Machine-learning estimates, not calculations

hexagonal MoP(0001) grown on cubic LiI(110) by surrogate r2SCAN+rVV10 (remark: this method failed a lab check: work of separation) => work per unit area to separate the interface into two free surfaces 1 J/m^2